ML estimates for real and hypothetical materials (not simulated directly):

bilayer Ag₂BrF(H₂O); ML-r²SCAN+rVV10 (remark: this method failed a lab check); work of separation: 0.57 J/m²
bilayer MoCdTeO₆; ML-r²SCAN+rVV10 (remark: this method failed a lab check); work of separation: 0.55 J/m²
bilayer ZrTeSe; ML-r²SCAN+rVV10 (remark: this method failed a lab check); work of separation: 0.29 J/m²
bilayer AgNbO₃; ML-r²SCAN+rVV10 (remark: this method failed a lab check); work of separation: 0.44 J/m²